In place of calculations or measurements, all entries below give a machine-learned model's estimate of what the named method would yield. Some random noise has been added.

Estimated relaxed interfacial work of separation for Ca(111)/ScB2(10-11) with Si impurities at 3.2e14 cm⁻² between film and substrate (remark: not checked against measurements) (ML-estimated DFT-r2SCAN): 1.8 J m-2.
For the work of separation after relaxation of Rh(001) on tetragonal zirconia-structured HfO2(101) with a sheet density of 1.3e15 C atoms per cm² where the two meet (remark: not checked against measurements), ML-estimated DFT-r2SCAN yields about 0.1 J m-2.
For the work of separation (relaxed separated slabs minus the joined interface, per unit area, with the impurity on its preferred side) of the Sb(0001)/Sc2O3(110) boundary decorated with C impurities at 7.3e14 cm⁻² (remark: this method failed a lab check: a work of adhesion's change between two substrates), ML-estimated r2SCAN+rVV10 yields about 0.3 J m-2.
Turning to Bi(0001) in contact with NiSi(011) across an interface containing 1.2e15 atoms/cm² of Mn (remark: this method has passed no lab check, and failed one on pairs that react), the ML-estimated r2SCAN+rVV10 relaxed separation work amounts to 2.0 J m-2.
Question: For an interface holding a sheet density of 3.6e14 H atoms per cm² between Pt(111) and B-ended TiB2(0001) (remark: not checked against measurements), what is the separation energy per unit area (after relaxation, impurity kept on the side that minimizes the energy) in ML-estimated DFT-r2SCAN? Answer: 2.1 J m-2.
For the Nb(110)/LiF(110) interface with H at 0.44 monolayer coverage (remark: not checked against measurements), the ML-estimated DFT-r2SCAN separation energy per unit area (after relaxation, impurity kept on the side that minimizes the energy) is 0.5 J m-2.
Based on ML-estimated DFT-r2SCAN, the work of separation after relaxation for a film of Pb(001) on Ti2N(111) with C at 5.2 atoms per nm² at the interface (remark: not checked against measurements) is estimated at 1.00 J m-2.
Property: work of separation (relaxed, with the impurity staying on whichever surface gives the lower energy); system: the interface between Rh(001) and B-ended NbB2(0001) containing 6.9 P atoms per square nanometre (remark: not checked against measurements); ML-estimated DFT-r2SCAN value: 1.1 J m-2.
Note on Ni(001) in contact with TiN(001) across an interface containing 7.5e14 Mn atoms per square centimetre (remark: this method has passed no lab check, and failed one on pairs that react): work of separation (relaxed separated slabs minus the joined interface, per unit area, with the impurity on its preferred side) with ML-estimated r2SCAN+rVV10 is 3.1 J m-2.
If ML-estimated r2SCAN+rVV10 is used for the Nb(110)/Ta2B(101) stack with 11.5 atoms of Mg per square nanometre between the layers (remark: this method has passed no lab check, and failed one on pairs that react), the resulting film-substrate work of separation (including relaxation, with the impurity remaining on the surface where it is more stable) is 2.6 J m-2.
Question: For Cr(110) deposited over O at 0.81 monolayer coverage on Zr-ended Zr2SnC(0001) (remark: not checked against measurements), what is the relaxed adhesion energy (work per area to split the interface, minimized over which surface keeps the impurity) in ML-estimated DFT-r2SCAN? Answer: 2.5 J m-2.
For the Ag(001)/Ta2B(101) interface after the addition of 9.9e14 Zr atoms per square centimetre (remark: this method has passed no lab check, and failed one on pairs that react), the ML-estimated r2SCAN+rVV10 work of separation is 2.61 J m-2.
In the ML-estimated DFT-r2SCAN description of the In(101)/WSi2(001) junction incorporating N at a coverage of 0.89 ML (remark: not checked against measurements), the work of separation is about 0.6 J m-2.
The predicted relaxed work of adhesion for the interface between W(110) and CaF2(111) containing an amount of Cl equivalent to 0.82 ML (remark: not checked against measurements), using ML-estimated DFT-r2SCAN, is 0.10 J m-2.
Our ML-estimated r2SCAN+rVV10 estimate of the separation energy per unit area (after relaxation, impurity kept on the side that minimizes the energy) for the Nb(110)/HfN(110) interface with H at 11.6 atoms per nm² (remark: this method has passed no lab check, and failed one on pairs that react) is 2.47 J m-2.
Modelling a layer of Rh(111) on a substrate of β-gallia-structured Ga2O3(100) with 7.6 atoms/nm² of Cl sandwiched between them (remark: not checked against measurements) with ML-estimated DFT-r2SCAN, one finds that the relaxed separation energy per unit area is about 0.0 J m-2.
